Estimates for ideal, clean interfaces

Compound  Functional  Remark  Work of separation [J/m2]
P63/mmc Sm(0001) on P4/ncc Sr3SiO5(101)  estimated r2SCAN+rVV10  this method failed a lab check: work of separation  1.67